Output of a DFT surrogate.

When orthorhombic Ca₂Si(001) on a tetragonal PtS(112) substrate, lattice match 2 is calculated with ML-r2SCAN+rVV10 with HSE06 band edges, the valence-band offset (Ca₂Si minus PtS) is 0.74 eV.
We ran ML-r2SCAN+rVV10 with HSE06 band edges on zircon-type HfSiO₄(100) on a C-type Gd₂O₃(110) substrate (remark: 4f levels left out) and found that its valence-band offset (HfSiO₄ minus Gd₂O₃) is -0.97 eV.
We ran ML-r2SCAN+rVV10 with HSE06 band edges on trigonal BaMg₂Bi₂(0001) on a monoclinic BiSe₂(10-1) substrate and found that its valence-band offset (BaMg₂Bi₂ minus BiSe₂) is 1.01 eV.
When tetragonal NiF₂(110) on an orthorhombic InS(100) substrate is calculated with ML-r2SCAN+rVV10 with HSE06 band edges, the valence-band offset (NiF₂ minus InS) is -1.78 eV.
When Fm-3m CeO2(111) on P21/c La2Si2O7(001) is calculated with ML-r2SCAN+rVV10 with HSE06 band edges, the valence-band offset (CeO₂ minus La₂Si₂O₇) is 0.09 eV.
When orthorhombic InGaN₂(110) [wurtzite (10-10)] on a NaCl-type NaH(100) substrate is calculated with ML-r2SCAN+rVV10 with HSE06 band edges, the valence-band offset (InGaN₂ minus NaH) is 1.71 eV.
We ran ML-r2SCAN+rVV10 with HSE06 band edges on R-3m KLaS2(0001) on Pnnm RuP2(101) and found that its valence-band offset (KLaS₂ minus RuP₂) is 0.37 eV.
We ran ML-r2SCAN+rVV10 with HSE06 band edges on tetragonal BaTiO₃(100) on a tetragonal CuGaSe₂(101) substrate and found that its valence-band offset (BaTiO₃ minus CuGaSe₂) is -2.05 eV.
We ran ML-r2SCAN+rVV10 with HSE06 band edges on cubic Ca₃SnO(100) on a cubic SiC₂N₄(100) substrate and found that its valence-band offset (Ca₃SnO minus SiC₂N₄) is 3.99 eV.
We ran ML-r2SCAN+rVV10 with HSE06 band edges on orthorhombic GeS(100) on a tetragonal CuInS₂(110) substrate, lattice match 2 and found that its valence-band offset (GeS minus CuInS₂) is 0.13 eV.
We ran ML-r2SCAN+rVV10 with HSE06 band edges on tetragonal Ga₂Te₅(121) on a tetragonal NdOBr(001) substrate (remark: 4f levels left out) and found that its valence-band offset (Ga₂Te₅ minus NdOBr) is 2.06 eV.
When tetragonal Sr₂TiO₄(001) on an orthorhombic TcP₃(100) substrate is calculated with ML-r2SCAN+rVV10 with HSE06 band edges, the valence-band offset (Sr₂TiO₄ minus TcP₃) is -1.64 eV.
We ran ML-r2SCAN+rVV10 with HSE06 band edges on P212121 KAs(010) on Imma Zn2SnO4(010) [spinel (110)] and found that its valence-band offset (KAs minus Zn₂SnO₄) is 2.36 eV.
When P-3m1 Pd3P2S8(0001) on Pm-3m RbCaF3(100) is calculated with ML-r2SCAN+rVV10 with HSE06 band edges, the valence-band offset (Pd₃P₂S₈ minus RbCaF₃) is 1.28 eV.
We ran ML-r2SCAN+rVV10 with HSE06 band edges on orthorhombic BiInO₃(010) on a cubic Si(100) substrate and found that its valence-band offset (BiInO₃ minus Si) is -1.95 eV.
When orthorhombic ThSe₂(101) on a hexagonal WSe₂(0001) substrate is calculated with ML-r2SCAN+rVV10 with HSE06 band edges, the valence-band offset (ThSe₂ minus WSe₂) is -0.80 eV.
When tetragonal SnF₄(001) on a cubic Si(110) substrate, lattice match 3 is calculated with ML-r2SCAN+rVV10 with HSE06 band edges, the valence-band offset (SnF₄ minus Si) is -4.89 eV.
When orthorhombic P(010) on a cubic ScPdSb(110) substrate, lattice match 2 is calculated with ML-r2SCAN+rVV10 with HSE06 band edges, the valence-band offset (P minus ScPdSb) is -0.15 eV.
When cubic BaF₂(111) on a trigonal AgScSe₂(0001) substrate is calculated with ML-r2SCAN+rVV10 with HSE06 band edges, the valence-band offset (BaF₂ minus AgScSe₂) is -5.06 eV.
We ran ML-r2SCAN+rVV10 with HSE06 band edges on Pnma BaSi2O5(100) on F-43m BeSe(110) and found that its valence-band offset (BaSi₂O₅ minus BeSe) is 0.30 eV.
When cubic ZrO₂(111) on a rhombohedral CuRhO₂(10-14) substrate, lattice match 2 is calculated with ML-r2SCAN+rVV10 with HSE06 band edges, the valence-band offset (ZrO₂ minus CuRhO₂) is -1.72 eV.
When tetragonal Ba₂ZrO₄(110) on a TiO₂(100) (P4₂/mnm) substrate is calculated with ML-r2SCAN+rVV10 with HSE06 band edges, the valence-band offset (Ba₂ZrO₄ minus TiO₂) is 0.27 eV.
When rhombohedral BaTiF₆(01-12) on a rhombohedral BaSnF₆(01-12) substrate, lattice match 4 is calculated with ML-r2SCAN+rVV10 with HSE06 band edges, the valence-band offset (BaTiF₆ minus BaSnF₆) is 0.56 eV.
When I4/mmm Ca2ZnN2(001) on Fd-3m Ca2Ta2O7(100) is calculated with ML-r2SCAN+rVV10 with HSE06 band edges, the valence-band offset (Ca₂ZnN₂ minus Ca₂Ta₂O₇) is 1.61 eV.